Surrogate-model predictions

Calculations on the TiAl(001)/MnS(100) interface with estimated r2SCAN+rVV10 (remark: this method failed a lab check: work of separation) yield a work of separation W_sep of 2.7 J m-2.

With estimated r2SCAN+rVV10, we obtain for the PtCoO2(01-12)/Cu2GeTe3(010) interface a work of separation W_sep of 1.3 J m-2.

Calculations on P6/mmm ScB2(10-11) on Fm-3m TaC(100) with estimated r2SCAN+rVV10 yield a work of separation W_sep of 2.4 J m-2.

Calculations on Pb(001) on Hf-ended SrHfO3(101) (orthorhombic perovskite structure) with estimated r2SCAN+rVV10 (remark: this method failed a lab check: a work of adhesion's change between two substrates) yield a work of separation W_sep of 0.7 J m-2.

With estimated r2SCAN+rVV10, we obtain for the YPt3(111)/RhF3(0001) interface (remark: this method failed a lab check: work of separation) a work of separation W_sep of 3.6 J m-2.

Calculations on the Au(110)/SrZnF4(101) interface with estimated r2SCAN+rVV10 (remark: this method failed a lab check: work of separation) yield a work of separation W_sep of 0.6 J m-2.

Calculations on the LuPd(110)/Ca3SnO(110) interface with estimated r2SCAN+rVV10 (remark: this method failed a lab check: work of separation) yield a work of separation W_sep of 1.3 J m-2.

With estimated r2SCAN+rVV10, we obtain for the Ba3In2O6(001)/MgH2(100) interface a work of separation W_sep of 0.8 J m-2.

With estimated r2SCAN+rVV10, we obtain for P4/nmm TaMoN(001) on F-43m TbNiSb(100) (remark: this method failed a lab check: work of separation) a work of separation W_sep of 1.9 J m-2.

With estimated r2SCAN+rVV10, we obtain for the NbP(001)/GaSb(110) interface (remark: this method failed a lab check: work of separation) a work of separation W_sep of 2.5 J m-2.

Calculations on the InP(100)/KTaO3(110) interface with estimated r2SCAN+rVV10 yield a work of separation W_sep of 0.9 J m-2.

Calculations on Pnma TiSi(110) on Cmcm CaAg(010) with estimated r2SCAN+rVV10 yield a work of separation W_sep of 1.6 J m-2.

With estimated r2SCAN+rVV10, we obtain for Na(110) in contact with CaO(001) (remark: this method failed a lab check: a work of adhesion's change between two substrates) a work of separation W_sep of 0.3 J m-2.

With estimated r2SCAN+rVV10, we obtain for R-3m Sr2NBr(0001) on P21/c Ag2SiS3(10-1) a work of separation W_sep of 0.4 J m-2.

With estimated r2SCAN+rVV10, we obtain for the PbI2(0001)/Sr3Ti2O7(001) interface a work of separation W_sep of 0.3 J m-2.

With estimated r2SCAN+rVV10, we obtain for the PtSn2(110)/Ti3AlC2(0001) interface a work of separation W_sep of 3.3 J m-2.

With estimated r2SCAN+rVV10, we obtain for the Bi2Ru2O7(110)/KZnF3(110) interface (remark: this method failed a lab check: work of separation) a work of separation W_sep of 1.2 J m-2.

Calculations on the CaCN2(11-20)/cubic C(111) interface with estimated r2SCAN+rVV10 yield a work of separation W_sep of 1.2 J m-2.

Calculations on Fm-3m TiN(100) on P63/mmc GaS(0001) with estimated r2SCAN+rVV10 (remark: this method failed a lab check: work of separation) yield a work of separation W_sep of 0.7 J m-2.

With estimated r2SCAN+rVV10, we obtain for the PrHg(111)/Rb2PtC2(11-20) interface (remark: this method failed a lab check: work of separation) a work of separation W_sep of 1.1 J m-2.

Calculations on the Nb4N5(100)/CuRhO2(10-14) interface with estimated r2SCAN+rVV10 (remark: this method failed a lab check: work of separation) yield a work of separation W_sep of 3.5 J m-2.

With estimated r2SCAN+rVV10, we obtain for the LaMg2(100)/Rh2P(100) interface a work of separation W_sep of 3.9 J m-2.

Calculations on Im-3m Mo(110) on P-3m1 CaMg2Bi2(0001) with estimated r2SCAN+rVV10 (remark: this method failed a lab check: work of separation) yield a work of separation W_sep of 1.9 J m-2.

With estimated r2SCAN+rVV10, we obtain for the SrSn(111)/Ca4As2O(001) interface (remark: this method failed a lab check: work of separation) a work of separation W_sep of 0.6 J m-2.

Calculations on the BaPd(010)/V3Sb(100) interface with estimated r2SCAN+rVV10 yield a work of separation W_sep of 1.5 J m-2.

With estimated r2SCAN+rVV10, we obtain for the NdZn(110)/IrO2(100) interface a work of separation W_sep of 4.4 J m-2.

Calculations on the KAuO2(010)/LiAlSi(110) interface with estimated r2SCAN+rVV10 yield a work of separation W_sep of 0.6 J m-2.

Calculations on the FeNi3(110)/RbAlF4(001) interface with estimated r2SCAN+rVV10 (remark: this method failed a lab check: work of separation) yield a work of separation W_sep of 0.1 J m-2.

Calculations on the Ti3O(0001)/AlB2(0001) interface with estimated r2SCAN+rVV10 yield a work of separation W_sep of 7.2 J m-2.

With estimated r2SCAN+rVV10, we obtain for the MnTiO3(0001)/Li3As(10-10) interface a work of separation W_sep of 1.2 J m-2.

Calculations on the monoclinic MoO2(10-1)/IrF3(01-12) interface with estimated r2SCAN+rVV10 (remark: this method failed a lab check: work of separation) yield a work of separation W_sep of 2 J m-2.

Calculations on the Ag(111)/Mo5Ge3(101) interface with estimated r2SCAN+rVV10 yield a work of separation W_sep of 2.3 J m-2.